Estimates for ideal, clean interfaces

{"compound": "Fd-3m ScNi2(110) on I41/a CaWO4(112)", "method": "estimated r²SCAN+rVV10", "remark": "this method failed a lab check: work of separation", "interfacial work of separation [J/m^2]": 1.37}
{"compound": "cubic ZnS(110) with a cubic TiW(100) [bcc (100)] overlayer", "method": "estimated r²SCAN+rVV10", "remark": "this method failed a lab check: work of separation", "interfacial work of separation [J/m^2]": 2.12}
{"compound": "Im-3m W(110) on Pnma Ca3AsN(110)", "method": "estimated r²SCAN+rVV10", "remark": "this method failed a lab check: work of separation", "interfacial work of separation [J/m^2]": 1.57}
{"compound": "cubic PbF2(110) with a tetragonal PtS(100) overlayer", "method": "estimated r²SCAN+rVV10", "interfacial work of separation [J/m^2]": 0.76}
{"compound": "tetragonal CoGa3(100) with a trigonal TiTe2(0001) overlayer", "method": "estimated r²SCAN+rVV10", "interfacial work of separation [J/m^2]": 0.82}
{"compound": "cubic PbTe(100) with a tetragonal BaZrN2(001) overlayer", "method": "estimated r²SCAN+rVV10", "interfacial work of separation [J/m^2]": 0.58}
{"compound": "cubic V3Sn(111) with a cubic PtAl(111) overlayer", "method": "estimated r²SCAN+rVV10", "interfacial work of separation [J/m^2]": 4.65}
{"compound": "tetragonal In(110) with a rhombohedral Bi(0001) overlayer", "method": "estimated r²SCAN+rVV10", "interfacial work of separation [J/m^2]": 0.57}
{"compound": "I4/mmm NbGa3(101) on Pm-3m TiRu(110)", "method": "estimated r²SCAN+rVV10", "interfacial work of separation [J/m^2]": 3.85}
{"compound": "cubic NaCl(100) with a cubic Mo(111) overlayer", "method": "estimated r²SCAN+rVV10", "remark": "this method failed a lab check: work of separation", "interfacial work of separation [J/m^2]": 0.74}
{"compound": "cubic HfC(100) with a cubic TbZn(100) overlayer", "method": "estimated r²SCAN+rVV10", "interfacial work of separation [J/m^2]": 2.49}
{"compound": "cubic VRh3(110) with a cubic VIr3(110) overlayer", "method": "estimated r²SCAN+rVV10", "interfacial work of separation [J/m^2]": 7.1}